ML-r²SCAN+rVV10 predicts that HO6S2Y [Cc] has a hole mass of 6.3 m_e. ML-r²SCAN+rVV10 predicts that BaI2La2N2 [I4/mmm] has a hole mass of 0.89 m_e. ML-r2SCAN gives Ga4HgAsP3Se [Pbca] a hole mass of 0.53 m_e. ML-r²SCAN+U gives BaCu2O6V [R-3] a hole mass of 4.8 m_e. ML-r²SCAN+rVV10 gives C12H12IN3O [P-1] a hole mass of 6.8 m_e. ML-r2SCAN gives (NH4)2B12H12 [Fm-3] a hole mass of 13.1 m_e. ML-r2SCAN gives HfLiS4Y [Imma] a hole mass of 0.97 m_e. ML-r²SCAN+rVV10, without spin-orbit coupling, averaged at 300 K, over all directions predicts that Cd2MgS3 [Imm2] has a mean hole mass of 1.01 mₑ. ML-r²SCAN+U gives K2MnF6 [P63mc] a hole mass of 15.1 m_e. ML-r²SCAN+rVV10 predicts that Be3CaCdFr2P4 [P-1] has a hole mass of 0.58 m_e. ML-r²SCAN+rVV10 predicts that C20H18Cl2O2Se2 [P-1] has a hole mass of 6.2 m_e. ML-r2SCAN predicts that Na3AlB4O9 [P21/m] has a hole mass of 8.4 m_e. ML-r2SCAN gives AgI5Pd2 [P41212] a hole mass of 1.83 m_e. ML-r²SCAN+rVV10 predicts that Br3Ce3O5Se [Fmm2] has a hole mass of 23.3 m_e. ML-r²SCAN+rVV10 predicts that ErI3Sc2 [C2/m] has a hole mass of 3.04 m_e. ML-r²SCAN+rVV10 predicts that B3NaO7Si [P21] has a hole mass of 7.9 m_e. ML-r²SCAN+rVV10 predicts that Al2I8InRb [Aem2] has a hole mass of 2.79 m_e. ML-r²SCAN+rVV10 gives Cl2I4Nd3O4Ta [P63/m] a hole mass of 1.05 m_e. ML-r²SCAN+U gives GeNiO5Ru [I4/mmm] a hole mass of 2.14 m_e. ML-r²SCAN+rVV10, without spin-orbit coupling, averaged at 300 K, over all directions gives Bi2O5Ti [Cmc21] a mean hole mass of 2.06 mₑ. ML-r2SCAN predicts that B5O10Rb3Zn [P21/c] has a hole mass of 17.0 m_e. ML-r2SCAN gives Ba8Nb4Sn3As6O37 [Imm2] a hole mass of 3.6 m_e. ML-r²SCAN+U predicts that Eu2O6SrZr [R3] has a hole mass of 7.0 m_e. ML-r2SCAN gives Si8H19C8NO2 [Cc] a hole mass of 11.2 m_e. ML-r2SCAN predicts that barium copper sulfur fluoride [P4/nmm] has a hole mass of 1.36 m_e. ML-r²SCAN+rVV10 predicts that PtV5F24 [P-1] has a hole mass of 19.8 m_e. ML-r²SCAN+rVV10 predicts that CaIn6Te10 [C2] has a hole mass of 1.00 m_e. ML-r²SCAN+rVV10 predicts that AsSe2S [P1] has a hole mass of 1.44 m_e. ML-r2SCAN predicts that AgLaO4Ti [P4/nmm] has a hole mass of 2.52 m_e. ML-r2SCAN predicts that F4N4PdSr [Pnma] has a hole mass of 5.7 m_e. ML-HSE06 with spin-orbit coupling where it matters, averaged at 300 K, over all directions gives Ge8OTe7 [R3m] a mean hole mass in HSE06 of 0.217 mₑ. ML-r²SCAN+rVV10 predicts that Ga8OPo3SeTe3 [P222] has a hole mass of 0.42 m_e.